Surrogate-model predictions

| formula | case | theory | binding energy at E_F = the conduction band's bottom [eV] |
|---|---|---|---|
| monoclinic HfO2 | complex of a vacancy on the O sublattice and the Cu_i defect at nearest-neighbour separation | ML-predicted HSE06 | 1.47 |